{"formula": "AlTi₄N₃(0001)/HfTe₂(0001) interface", "xc": "ML-r2SCAN+rVV10", "Φ(AlTi₄N₃) − Φ(HfTe₂) [eV]": -0.02}
{"formula": "CaSnTe₂", "sg": "No. 6", "xc": "ML-DFT-r2SCAN", "refractive index anisotropy (Δn)": 0.781}